Estimates from a network trained on simulations (not simulated directly):

We ran ML-r2SCAN+rVV10 on P21/m V2O5(001) on Pmc21 InGaN2(010) [wurtzite (10-10)] (remark: this method failed a lab check) and found that its ideal work of separation (W_sep) is 0.70 J/m^2.
When Cmc21 K2Se3(100) on Cmc21 Sr2Nb2O7(010), fit 2 is calculated with ML-r2SCAN+rVV10 (remark: this method failed a lab check), the ideal work of separation (W_sep) is 0.39 J/m^2.
We ran ML-r2SCAN+rVV10 on Ba₃V₂O₈(0001) on top of CaCd₂As₂(0001) (remark: this method failed a lab check) and found that its ideal work of separation (W_sep) is 0.57 J/m^2.
We ran ML-r2SCAN+rVV10 on DyH₂(111) on top of CuAl₂(110) (remark: this method failed a lab check) and found that its ideal work of separation (W_sep) is 1.76 J/m^2.